ML estimates for materials that may not exist

We ran ML-r2SCAN with HSE06 band edges on lithium incorporated on the calcium sublattice in calcium bismuth oxide CaBi2O4 in C2/m (at the allowed chemical potentials that minimize its formation energy) (remark: further charges may be stable) and found that its formation energy with Fermi level in mid gap is 0.6 eV. We ran an ML model of the study of a defect (r2SCAN+rVV10, against HSE06's band edges) on interstitial H in SnSe in Cmcm (remark: further charges may be stable) and found that its defect's formation energy in mid-gap, under the growth that favours it is 1.6 eV. We ran an ML model of the study of a defect (r2SCAN, against HSE06's band edges) on iodine incorporated on the oxygen sublattice in Ac2Si2O7 in P2_1/c (remark: further charges may be stable) and found that its defect's formation energy in mid-gap, under the growth that favours it is 2.3 eV. We ran ML-r2SCAN with HSE06 band edges on arsenic incorporated on the germanium sublattice in Ag2GeS3 in Cmc2_1 (at the allowed chemical potentials that minimize its formation energy) (remark: further charges may be stable) and found that its formation energy with Fermi level in mid gap is 0.7 eV.